Estimates, from a fitted model

# ML-estimated formation enthalpy [eV per atom]; ML-estimated volume per atom [Å³]; ML-estimated bulk modulus [GPa]; ML-estimated Young's modulus [GPa]
Sn2Sr, -0.53, 32.0, 36.8, 52
BaLi2O2, -2.39, 13.86, 71, 100
Ho0.15Li0.85Sn (P2/m), -0.43, 21.5, 42.6, 61
ReFe3O8, -1.67, 10.71, 198, 200
TcBi2O5, -1.46, 14.31, 64, 100
V2Y, 0.04, 19.24, 88, 57
Cu0.75Ni0.25AsH4O5.5, -1.16, 9.65, 45.6, 64
Al6S7, -1.15, 18.62, 60, 80